These calculated values have been blurred a little, so none is exact.

Using approximate DFT (r2SCAN), we find that the binding energy of the complex (Al_Sn× + In_Sn′ ⇌ (Al_Sn–In_Sn)′, energy cost of separating the pair) for Al on Sn's site next to In on Sn's site in rutile SnO2 (P42/mnm) is about 0.2 eV.
Based on approximate hybrid DFT (HSE06), the energy of segregation to the interface from within Si0.5Ge0.5 for Li (interstitial) at the boundary between the Si0.5Ge0.5 layer and the underlying Si(001) (2D concentration of 1.69×10¹⁴ atoms per cm²) (remark: the alloy is an ordered stand-in) is estimated at about -0.03 eV.
As for bilayer VC4O4F(H2O)2, the ideal work of separation with approximate r2SCAN+rVV10 comes out at 0.2 J/m².
Q: What is the approximate r2SCAN+rVV10 with HSE06 band edges ΔEc (GaP relative to InSe) for a cubic GaP(111)B/InSe(0001) [P-6m2] junction? A: 0.72 eV.
The entry for migration of the In interstitial in AlN (+3 charge state) (remark: r2SCAN's barrier changed by +0.38 eV from the smaller supercell to the larger, so it may not be converged in the cell's size; In r2SCAN a form with the displaced host atom further from the guest, or the host further rearranged, lies up to 0.3 eV below the lowest compact form) records the approximate DFT (r2SCAN) Em (3D, upper bound) as 2.09 eV.
The approximate DFT (r2SCAN) result for the W_sep (unrelaxed) of crystalline MoTa on amorphous ZrO2 with 7 O/nm² between them (remark: a learned potential made the glass) is 2.48 J/m².
Here the migration barrier height along [0 0 1] for As migration by the interstitial mechanism in ZrSiO4 (I41/amd, zircon-type, charge +3) is given by approximate hybrid DFT (HSE06) as about 1.48 eV.
In the approximate DFT (r2SCAN) description of the interface between crystalline Ti3ZrC4 and a-ZrO2, with 4.5 O/nm² at the interface (remark: a learned potential made the glass), the W_sep (unrelaxed) is about 4.7 J/m².
Property: lowest calculated energy vs. the NN pair (charge -1, separation 4.05 Å); system: the C_O–Nb_Zr center in baddeleyite (ZrO2); approximate DFT (r2SCAN) value: 0.9 eV.
